Estimated by a model fitted to DFT

| formula | system | functional | binding energy (Fermi level at mid-gap) [eV] |
|---|---|---|---|
| zinc-blende BAs | vacancy of B next to interstitial N | ML-HSE06 | 2.07 |